Estimates, from a fitted model

For each compound: ML-estimated band gap energy [eV]; ML-estimated Debye temperature [K]; ML-estimated thermal conductivity λ [W/mK]; ML-estimated enthalpy of formation [eV/atom]
InSb1.8Bi0.2Se4Br 1.33 170 0.56 -0.43
Cs₂CaP₂O₇ 7.13 330 1.23 -2.85
RbSn₂RhS₆ (R3̄m, No. 166) 1.69 210 1.78 -0.75
CsGdZnO3 4.60 290 1.57 -2.59
RbScCr₂O₈ 2.39 300 2.61 -2.28
Ca₂.₂₅Ba₀.₇₅Bi₂TeO₉ 2.66 360 1.04 -2.15
Cs₅Cl₉ 3.58 120 0.64 -1.71
Cs₂Sn₀.₉₅Te₀.₀₅Cl₆ 4.07 130 0.73 -1.76
FeKO₆Te₂ 2.57 280 1.78 -1.47
ZnCd₃(SeCl₂)₂ 2.85 180 0.91 -1.12
Na2Hg2S3 2.44 160 0.72 -0.70
Ag4Ge7O16 3.07 380 3.40 -1.56
La₀.₉₅Ce₀.₀₅NbO₄ 4.46 370 2.66 -3.42
Eu4Ga2O9 3.41 370 4.46 -3.07
Bi₇.₂B₁.₈S₆Se₇.₅ 0.83 170 0.55 -0.34
Rb₁.₉Na₀.₁Sn₂Hg₃S₈ 2.46 160 0.50 -0.65
NaPb₄Ge₃ClS₁₀ 2.16 200 0.60 -0.63
Ba₂CoAg₂(SO)₂ 1.70 230 1.28 -1.54
RhS₄ScZn 1.55 330 3.25 -1.23
Al₃H₂NaSe 1.92 330 2.48 -0.37
Rb₆MgCl₈ (Fm3̄m, No. 225) 7.36 190 0.93 -2.27
SrIn₀.₅₆Al₀.₄₄BS₄ 3.30 290 1.19 -1.26
CsPdBrCl₂ 2.03 130 0.74 -1.30
Eu₁.₉₄Y₀.₀₆O₃ 4.24 350 3.63 -3.47
LiV₂I₃O₁₃ 2.38 310 1.25 -1.22
MnIn(PO4)2 3.44 450 3.16 -2.38
Rh₀.₅₃₆Ru₀.₁₃₄S₂ 1.16 390 6.5 -0.50
OsPGa₃ 0.59 300 5.3 -0.34
CeNa₂As₂S₇ 1.85 230 0.97 -0.96
Co0.12Ni0.9O2 0.90 450 12.1 -0.87
Zn₁.₁Ga₁.₈Ge₀.₁O₃.₉₇Se₀.₀₃ 4.50 520 7.3 -2.15
Na2SrSnS3.75Te0.25 2.78 240 0.98 -1.34